Machine-learning estimates, not calculations

Formula  Functional  Remark  Work of interfacial separation [J/m²]
Hf3Ge2(100) on a CuSbS2(100) substrate  estimated r2SCAN+rVV10  this method failed a lab check: work of separation  2.92
TaS2(0001) on a HfS2(0001) substrate  estimated r2SCAN+rVV10  this method failed a lab check: work of separation  0.29
NbP(101) on a Hf(10-10) substrate  estimated r2SCAN+rVV10  -  4.27
AuSn(10-10) on a PtP2(100) substrate  estimated r2SCAN+rVV10  this method failed a lab check: work of separation  1.63
orthorhombic perovskite BaTiO3(100) on an AlP(100) substrate  estimated r2SCAN+rVV10  -  1.87
Fe3O4(100) on a PtAs2(100) substrate  estimated r2SCAN+rVV10  this method failed a lab check: work of separation  1.82
Nb3Sn(100) on a Ti5Al2C3(0001) substrate  estimated r2SCAN+rVV10  -  3.92
HoS(100) on a MoP(0001) substrate  estimated r2SCAN+rVV10  -  2.64
P42/mnm TaO2(100) on C2/c LaNbO4(010)  estimated r2SCAN+rVV10  this method failed a lab check: work of separation  0.54
R-3m PdCoO2(0001) on P2/c ScTaO4(110)  estimated r2SCAN+rVV10  this method failed a lab check: work of separation  1.82
Rb2TeCl6(100) on a Se(10-10) substrate  estimated r2SCAN+rVV10  -  0.17
Ag(100) on a VRh3(110) substrate  estimated r2SCAN+rVV10  -  2.95
Lu(0001) on a TiSi(110) substrate  estimated r2SCAN+rVV10  -  2.86
InSe(0001) (P63/mmc) on a BaSiO3(001) substrate  estimated r2SCAN+rVV10  -  0.27
Ga2AsP(001) [zincblende (100)] on a FeP2(101) substrate  estimated r2SCAN+rVV10  -  1.97
NbB(001) on an Y2Si2O7(010) substrate  estimated r2SCAN+rVV10  this method failed a lab check: work of separation  1.46
Ir2P(110) on a SnSb2Te4(0001) substrate  estimated r2SCAN+rVV10  this method failed a lab check: work of separation  1.22
rhombohedral CuAlO2(01-12) on an InSe(0001) (P63/mmc) substrate  estimated r2SCAN+rVV10  -  0.33
P4/mmm FePd(001) on Im-3m Nb(100)  estimated r2SCAN+rVV10  -  4.68
Zr9S2(101) on a tetragonal MoO2(100) substrate  estimated r2SCAN+rVV10  -  3.41
ZrW2(111) on a cubic ZnS(110) substrate  estimated r2SCAN+rVV10  this method failed a lab check: work of separation  2.64
Nb2Se3(10-1) on a TaSe3(10-2) substrate  estimated r2SCAN+rVV10  -  0.39
Pbcn W2C(111) on C2/m NbSb2(001)  estimated r2SCAN+rVV10  -  3.78
HfN(100) on a HfB12(100) substrate  estimated r2SCAN+rVV10  -  2.99